Surrogate-model predictions

crystal	system	method	result
monoclinic zirconium dioxide	In(Zr)–Te(O) pair	estimated DFT-HSE06	E_bind (positive if bound) for In(Zr)^- + Te(O)^4+ → (In(Zr)–Te(O))^3+ 1.66 eV
bixbyite indium(III) oxide	Al(In)–Fe(In) pair	ML-predicted DFT-HSE06	E_bind (positive if bound) for EF = Ev + Eg/2 -0.01 eV